These calculated values have been blurred a little, so none is exact

Calculations on the N_O-Zr_Sc pair in bixbyite Sc2O3 with approximate HSE06 (remark: N_O–Zr_Sc(+5) has rearranged away from the named sites; N_O–Zr_Sc(+5) may not be converged) yield an association energy for N_O(+4) + Zr_Sc(+1) → N_O–Zr_Sc(+5) of -0.98 eV. Calculations on Sr substituting for Hf in the first coordination shell of substitutional In on the Hf site in m-HfO2 with approximate HSE06 (remark: the host may rearrange around In_Hf–Sr_Hf(-1)) yield a position of the -1/-3 level above the VBM of 1.74 eV. With approximate HSE06, we obtain for a nearest-neighbor pair of titanium in place of one silicon atom and aluminum at a silicon site in 4H-SiC (remark: a level of Al_Si(0) may be missing) a binding energy at E_F = the valence band's top of -0.18 eV. With approximate HSE06, we obtain for the O vacancy immediately neighbouring Al occupying one Hf site in Hf0.5Zr0.5O2 in hafnia's polar orthorhombic form, with Hf and Zr in alternate (001) planes (remark: the host may rearrange around Al_Hf(+1)) a binding energy evaluated at the host's own trapped hole's level of 0.81 eV. With approximate HSE06, we obtain for a single Al atom replacing Mg next to Ga on the Mg sublattice in rock-salt MgO a +2/0 thermodynamic level (from VBM) of 5.53 eV. Calculations on interstitial H next to interstitial H in ZrSiO4 (space group I41/amd) with approximate HSE06 yield a binding energy, neutral complex from neutral partners of 3.67 eV. With approximate HSE06, we obtain for N on S's site next to Nb on Mo's site in bulk 2H-MoS2 a binding energy (positive if they attract) (N_S(0) + Nb_Mo(-1) + h⁺ → N_S–Nb_Mo(0)) of 0.43 eV. Calculations on an extra O atom between lattice sites in the first coordination shell of O occupying one N site in β-Si3N4 with approximate HSE06 yield a (-1/-3) level measured from the valence band maximum of 5.6 eV. With approximate HSE06, we obtain for a magnesium atom occupying an aluminum site next to interstitial hydrogen in alpha-Al2O3 (space group R-3c) a fixed-charge binding energy (q = -2) of 0.04 eV. With approximate HSE06, we obtain for the Ga_As-Li_i pair in zinc-blende GaAs a binding energy (positive if they attract) (Ga_As(0) + Li_i(+1) → Ga_As–Li_i(+1)) of 0.31 eV. Calculations on a complex of a Mg atom occupying a Zn site and Na on the Zn site in wurtzite ZnO with approximate HSE06 (remark: a level of Na_Zn may be missing) yield a complex binding energy with E_F at the conduction band's bottom of -0.04 eV. With approximate HSE06, we obtain for a vacant Si site and Ge at a site normally held by Si side by side in silicon a binding energy (positive if they attract) (Ge_Si(0) + v_Si(+1) → Ge_Si–v_Si(+1)) of 0.55 eV. Calculations on the Al_B substitutional defect and substitutional O on the N site side by side in h-BN with approximate HSE06 yield an energy released by the reaction Al_B(0) + O_N(+1) → Al_B–O_N(+1) of 1.74 eV. With approximate r2SCAN, we obtain for S_O with a neighbouring V_O [+2] in litharge-type SnO a diffusion barrier (within the (0 0 1) plane) of 1.16 eV. Calculations on a F atom at an interstitial site beside a Li atom occupying a Zn site in InGaZnO4 (space group P2/m) (an ordered alloy) with approximate HSE06 (remark: Li_Zn–F_i can rearrange into a lower defect) yield a thermodynamic charge transition level (-1/-2) from the valence band of 1.53 eV. With approximate HSE06, we obtain for the Hf_La-V_O pair in hexagonal La2O3 a transition level for +3/+2 relative to the VBM of 3.85 eV.